Estimates from a network trained on simulations for possibly hypothetical materials (not first-principles results)

Task: estimate the ML-HSE06 result for AuNiSr$_2$RbO$_4$ (I4/mmm, tetragonal).
Answer: electronic contribution to the polarizability 18.4 Å³ per formula unit

Task: estimate the ML-HSE06 result for MnCdSr$_3$O$_6$ (R$\bar{3}$c, rhombohedral).
Answer: electronic contribution to the polarizability 18.7 Å³ per formula unit

Task: estimate the ML-r2SCAN+U and HSE06 result for Cu$_8$Al$_2$O$_{21}$P$_4$ (C2, monoclinic).
Answer: electronic contribution to the polarizability 40.4 Å³ per formula unit

Task: estimate the ML-r2SCAN and r2SCAN+rVV10 result for Hf$_4$Sr$_5$S$_{13}$ (I4/mmm, tetragonal).
Answer: electronic contribution to the polarizability 82 Å³ per formula unit

Task: estimate the ML-PBEsol+U result for Ti$_2$SrO$_4$ (Cmcm, orthorhombic).
Answer: electronic contribution to the polarizability 11.7 Å³ per formula unit

Task: estimate the ML-r2SCAN and r2SCAN+rVV10 result for Sr$_{16}$Te$_3$SeS$_{12}$ (R$\bar{3}$m, rhombohedral).
Answer: electronic contribution to the polarizability 85 Å³ per formula unit

Q: What does ML-r2SCAN and r2SCAN+rVV10 give for GaCd$_2$AgSe$_4$ (I$\bar{4}$2m, tetragonal)?
A: The electronic contribution to the polarizability is 33.8 Å³ per formula unit.

Q: What does ML-r2SCAN and r2SCAN+rVV10 give for Zn$_8$Te$_7$S (F$\bar{4}$3m, cubic)?
A: The electronic contribution to the polarizability is 74 Å³ per formula unit.

Task: estimate the ML-HSE06 result for Cu$_2$Sc$_2$SrBa$_2$Se$_2$O$_5$ (P$\bar{1}$, triclinic).
Answer: electronic contribution to the polarizability 32.7 Å³ per formula unit

Q: What does ML-PBEsol+U give for HgSiF6 (Immm)?
A: The electronic contribution to the polarizability is 8.1 Å³ per formula unit.

Q: What does ML-r2SCAN+rVV10 and PBEsol+U give for MnSnSrTe$_3$ (Cmcm, orthorhombic)?
A: The electronic contribution to the polarizability is 37.0 Å³ per formula unit.

Task: estimate the ML-HSE06 result for BaAu$_2$S$_4$O$_{16}$ (C2/m, monoclinic).
Answer: electronic contribution to the polarizability 31.8 Å³ per formula unit

Task: estimate the ML-r2SCAN and r2SCAN+rVV10 result for Ge10Bi2Te9Se4 (R3m).
Answer: electronic contribution to the polarizability 85 Å³ per formula unit

Q: What does ML-HSE06 give for Fe$_2$Pb$_2$Si$_2$O$_9$ (Pbcn, orthorhombic)?
A: The electronic contribution to the polarizability is 24.0 Å³ per formula unit.

Q: What does ML-r2SCAN give for V$_2$SrBa$_3$N$_6$ (Cmc2$_1$, orthorhombic)?
A: The electronic contribution to the polarizability is 34.2 Å³ per formula unit.

Task: estimate the ML-r2SCAN result for IrScSr$_3$O$_6$ (Pm, monoclinic).
Answer: electronic contribution to the polarizability 20.1 Å³ per formula unit

Q: What does ML-HSE06 give for barium hexafluorophosphate (P$\bar{4}$m2, tetragonal)?
A: The electronic contribution to the polarizability is 11.2 Å³ per formula unit.

Q: What does ML-HSE06 give for K4GaSiF11 (P-4m2)?
A: The electronic contribution to the polarizability is 13.6 Å³ per formula unit.

Q: What does ML-r2SCAN+U and HSE06 give for ThNa$_2$F$_6$ (Pbcn, orthorhombic)?
A: The electronic contribution to the polarizability is 8.4 Å³ per formula unit.

Q: What does ML-r2SCAN give for magnesium orthostannate (Imma, orthorhombic)?
A: The electronic contribution to the polarizability is 8.5 Å³ per formula unit.

Task: estimate the ML-PBEsol+U result for Al$_2$GeO$_4$ (I4$_1$/amd, tetragonal).
Answer: electronic contribution to the polarizability 9.5 Å³ per formula unit

Q: What does ML-HSE06 give for zircon-type thulium orthovanadate?
A: The electronic contribution to the polarizability is 9.1 Å³ per formula unit.

Task: estimate the ML-HSE06 result for SrCaMnTiO6 (Pc).
Answer: electronic contribution to the polarizability 16.7 Å³ per formula unit

Q: What does ML-HSE06 give for BeMg$_3$Se$_4$ (I$\bar{4}$2m, tetragonal)?
A: The electronic contribution to the polarizability is 23.9 Å³ per formula unit.

Q: What does ML-HSE06 give for Sc$_2$Fe$_2$CoO$_7$ (P6$_3$mc, hexagonal)?
A: The electronic contribution to the polarizability is 18.4 Å³ per formula unit.

Task: estimate the ML-r2SCAN and r2SCAN+rVV10 result for K2Li2Zn3S5 (I-4).
Answer: electronic contribution to the polarizability 29.9 Å³ per formula unit

Q: What does ML-r2SCAN+rVV10 and HSE06 give for PaRb$_2$I$_2$Br$_4$ (I4/mmm, tetragonal)?
A: The electronic contribution to the polarizability is 34.6 Å³ per formula unit.

Task: estimate the ML-HSE06 result for CuSrBaO$_3$ (C2/m, monoclinic).
Answer: electronic contribution to the polarizability 12.0 Å³ per formula unit

Task: estimate the ML-r2SCAN+rVV10 and PBEsol+U result for FeAs$_2$S (Pmc2$_1$, orthorhombic).
Answer: electronic contribution to the polarizability 14.1 Å³ per formula unit

Q: What does ML-HSE06 give for Sr$_4$SeS$_3$ (R$\bar{3}$m, rhombohedral)?
A: The electronic contribution to the polarizability is 27.7 Å³ per formula unit.

Task: estimate the ML-PBEsol+U result for SiMnPdO$_4$ (Imma, orthorhombic).
Answer: electronic contribution to the polarizability 11.9 Å³ per formula unit

Q: What does ML-r2SCAN give for NbCa$_2$N$_3$ (Cmc2$_1$, orthorhombic)?
A: The electronic contribution to the polarizability is 13.5 Å³ per formula unit.